## LaInWO6 (P-31c)
ML-r2SCAN+U and HSE06 results
strongest infrared line's intensity: 3079 km/mol

## monoclinic Ba-Al-Ni-Pt compound Ba₂AlNiPt₉ (C2)
ML-DFT-r2SCAN results
permittivity at 633 nm (ε1): -4.4